| crystal | space group | system | functional | remark | E_vac − E_VBM [eV] |
|---|---|---|---|---|---|
| AgC3O3N2H3S | P21/c | (100) surface | ML-r2SCAN meta-GGA | - | 5.8 |
| Nd4N2Te3 (001) surface | Pnma | - | ML-r2SCAN+rVV10 | 4f levels left out | 4.9 |